# A fitted model's guesses (not first-principles results)

Q: What does ML-r²SCAN+rVV10 give for orthorhombic BaLa₃N (space group Pnma, No. 62)?
A: The shear modulus is 13.8 GPa.

Q: What does ML-DFT-r2SCAN give for La2AsO2 (space group P-3m1)?
A: The shear modulus is 32.9 GPa.

Q: What does ML-DFT-r2SCAN give for tetragonal Cu₂LaRaSi₂N₂ (space group P4mm, No. 99)?
A: The shear modulus is 50 GPa.

Q: What does ML-r²SCAN+U give for cubic C₁₉H₁₃CoNO₅ (space group P-43m, No. 215)?
A: The shear modulus is 7.5 GPa.

Task: estimate the ML-DFT-r2SCAN result for tetragonal ScCa₂C₂ (space group P4₂/mnm, No. 136).
Answer: shear modulus 35.1 GPa

Q: What does ML-DFT-r2SCAN give for monoclinic Ga₅AlTe₃As₄ (space group P2, No. 3)?
A: The shear modulus is 33.6 GPa.

Q: What does ML-r²SCAN+rVV10 give for trigonal V₃ScO (space group P-3m1, No. 164)?
A: The shear modulus is 76 GPa.

Q: What does ML-DFT-r2SCAN give for triclinic RuIn₂Sc₃Y₆ (space group P-1, No. 2)?
A: The shear modulus is 30.0 GPa.

Q: What does ML-DFT-r2SCAN give for tetragonal Rh₁₅Ta₆Er₄Ho₁₅ (space group P4/mmm, No. 123)?
A: The shear modulus is 43.4 GPa.

Task: estimate the ML-r²SCAN+U result for monoclinic WRaO₄ (space group P2/c, No. 13).
Answer: shear modulus 27.8 GPa

Q: What does ML-DFT-r2SCAN give for rhombohedral ordered Mg₀.₂Cd₀.₈Se (space group R3m, No. 160)?
A: The shear modulus is 15.5 GPa.

Q: What does ML-r²SCAN+U give for orthorhombic Co₂Al₃YO₈ (space group Imma, No. 74)?
A: The shear modulus is 87 GPa.

Q: What does ML-DFT-r2SCAN give for triclinic Rb₂Ga₂O₉P₂ (space group P-1, No. 2)?
A: The shear modulus is 18.1 GPa.

Q: What does ML-r²SCAN+rVV10 give for Na2HgSiTe4 (space group C2)?
A: The shear modulus is 8.0 GPa.

Task: estimate the ML-r²SCAN+rVV10 result for IF3 (space group Cmc21).
Answer: shear modulus 9.4 GPa

Q: What does ML-DFT-r2SCAN give for trigonal Al₂Sc₄Y₃ (space group P-3, No. 147)?
A: The shear modulus is 33.7 GPa.